compound & space group & case & functional & remark & ionization potential [eV] \\
\hline
NaCdP & #129 & (001) face & ML-r2SCAN & - & 2.79 \\
Be$_{2}$ZrSe$_{4}$ & #82 & (210) face & ML-r2SCAN & - & 6.12 \\
Y$_{2}$MnS$_{4}$ & #36 & (010) face & ML-r²SCAN+rVV10 & - & 5.82 \\
Sr$_{3}$(BO$_{3}$)$_{2}$ & #167 & (11-26) face & ML-r²SCAN+rVV10 & - & 4.57 \\
AuAsS$_{3}$ & #14 & (100) face & ML-r2SCAN & - & 5.94 \\
GeS2 & P42/nmc & (001) surface & ML-r²SCAN+rVV10 & - & 6.00 \\
ordered Hg$_{0.5}$Zn$_{0.5}$Se & #122 & (102) face & ML-r2SCAN & - & 5.75 \\
Mn$_{2}$SiSe$_{5}$ & #141 & (001) face & ML-r2SCAN & - & 5.49 \\
Cs$_{6}$BaCl$_{8}$ & #225 & (311) face & ML-r²SCAN+rVV10 & - & 5.73 \\
Ba$_{2}$Na$_{2}$SiAg$_{2}$SnO$_{8}$ & #113 & (001) face & ML-r2SCAN & - & 3.13 \\
MgAl$_{2}$SiP$_{4}$ & #121 & (110) face & ML-r²SCAN+rVV10 & - & 5.87 \\
Ca$_{3}$(AsO$_{4}$)$_{2}$ & #14 & (001) face & ML-r2SCAN & - & 5.99 \\
Ca$_{2}$Zr$_{3}$P$_{4}$I$_{4}$N$_{4}$ & #176 & (10-10) face & ML-r2SCAN & - & 4.72 \\
PtHfS$_{4}$ & #166 & (10-14) face & ML-r²SCAN+rVV10 & - & 6.06 \\
La$_{2}$CaNiO$_{5}$ & #15 & (221) face & ML-r²SCAN+U & - & 4.68 \\
Ba$_{4}$Ni$_{2}$O$_{9}$ & #2 & (02-1) face & ML-r2SCAN & - & 3.94 \\
NiPtZn$_{2}$O$_{4}$ & #121 & (102) face & ML-r2SCAN & - & 5.00 \\
RbKMoS4 & P21/m & (001) surface & ML-r²SCAN+rVV10 & - & 5.05 \\
W$_{2}$MoS$_{6}$ & #156 & (11-20) face & ML-r²SCAN+rVV10 & - & 5.18 \\
CsClO3 & P21/m & (001) surface & ML-r2SCAN & - & 6.50 \\
Mg$_{3}$N$_{2}$ & #148 & (11-26) face & ML-r²SCAN+rVV10 & - & 3.80 \\
orthorhombic Al1 Cl2 (113) & Pnna & - & ML-r2SCAN & - & 6.55 \\
TlCaBr3 & Cmcm & (023) surface & ML-r²SCAN+D4 & - & 6.68 \\
PbGa(HPO4)(PO4)·2H2O & P21 & (001) surface & ML-r²SCAN+rVV10 & - & 7.30 \\
CsRbAu$_{2}$I$_{8}$O$_{24}$ & #9 & (101) face & ML-r2SCAN & - & 6.67 \\
YAlF$_{6}$ & #148 & (01-12) face & ML-r2SCAN & - & 9.57 \\
ordered In$_{0.2}$Ga$_{0.8}$As & #4 & (102) face & ML-r²SCAN+rVV10 & - & 5.18 \\
SnIF & #4 & (010) face & ML-r2SCAN & - & 6.22 \\
Bi3PS3 & P21/m & (001) surface & ML-r²SCAN+rVV10 & - & 5.25 \\
Ca$_{3}$SnP$_{2}$Ru$_{2}$O$_{16}$ & #12 & (001) face & ML-r²SCAN+rVV10 & - & 6.44 \\
Nd$_{2}$O$_{3}$ & #61 & (001) face & ML-PBEsol & 4f levels left out & 5.38 \\
Mg$_{2}$Cu(AlO$_{3}$)$_{2}$ & #14 & (20-1) face & ML-r²SCAN+U & - & 5.59 \\